ML estimates for known or invented materials (not simulated directly)

When a B2 ThTe(110)/orthorhombic InS(010) junction is calculated with ML-r2SCAN+rVV10 (remark: this method failed a lab check), the ideal work of separation (W<sub>sep</sub>) is 1.8 J/m^2. When oxygen-site nitrogen (N<sub>O</sub>) in monoclinic MoO<sub>4</sub>Sr (P2<sub>1</sub>/c) (in the growth that favours it most) is calculated with ML-r2SCAN with HSE06 band edges (remark: further charges may be stable), the defect formation energy E^f for a mid-gap Fermi level is 2.5 eV. We ran ML-r2SCAN+rVV10 on rhombohedral Al<sub>2</sub>Br<sub>8</sub>CsRb (R-3) and found that its K<sub>0</sub> is 11 GPa. When a (001) slab of monoclinic FLi<sub>2</sub>O<sub>3</sub>P (C2/c) (from the bulk band edges) is calculated with ML-hybrid DFT (HSE06), the IP is 8.8 eV. When a-HfO<sub>2</sub> with a largely disordered NiTl metal gate, interfacial oxygen 7 nm⁻² is calculated with ML-DFT (r2SCAN) (remark: a learned potential made the glass; this method failed a lab check), the gate electrode EWF is 5.0 eV. We ran ML-r2SCAN+rVV10 on the Cr_Se–Se_Cr double antisite in orthorhombic CrFr<sub>2</sub>Se<sub>2</sub> (Ibam) (charge: 0) and found that its defect formation energy E<sub>form</sub> of a closely spaced antisite pair is 5.0 eV. We ran ML-r2SCAN+rVV10 on a (011) slab of monoclinic CdCs<sub>2</sub>I<sub>4</sub> (P2<sub>1</sub>/m) (from the bulk band edges) and found that its IP is 5.7 eV. When NaNb(AsO4)2 (P-3m1) is calculated with ML-DFT (r2SCAN), the average electron effective mass is 0.9 mₑ.